HfIrZn11 in C2/m, #12 was studied in ML-r2SCAN+rVV10, where its estimated energy gap equals 0.00 eV. Within ML-r2SCAN+rVV10, Ti-B-Al-O-N glass (cation ratio Ti:B:Al = 65:24:11, N/(N+O) = 0.17) (remark: a learned potential made the glass) is found to have a density (d) of 3.54 g/cm³. The (10-10) face of Na6AlAs3 in P63/m, #176 was studied in ML-r2SCAN+rVV10, where its IP equals 2.88 eV. AlGaAs (Al content 18.75%)/HgZnS (Hg content 68.75%) (substrate: GaAs(110)) was studied in ML-HSE06+SOC (remark: this method failed a lab check), where its conduction-band edge of Hg0.6875Zn0.3125S above that of Al0.1875Ga0.8125As equals -1.13 eV. MgReB4 in Cmmm, #65 was studied in ML-r²SCAN, where its shear modulus μ equals 175 GPa. Within ML-r2SCAN+rVV10 with HSE06 band edges, Pt(111) on PbWO4(101) (scheelite structure) is found to have a barrier height Φ_Bn of 2.75 eV. Within ML-HSE06+SOC, Si0.09375Ge0.90625/Zn0.5Mg0.5S0.875Se0.125 on GaAs(001) (remark: this method failed a lab check) is found to have a conduction-band edge of Zn0.5Mg0.5S0.875Se0.125 above that of Si0.09375Ge0.90625 of 0.21 eV. Within ML-GGA-PBEsol, MoIr3H4 in P63/mmc is found to have an E_form of 0.00 eV/atom.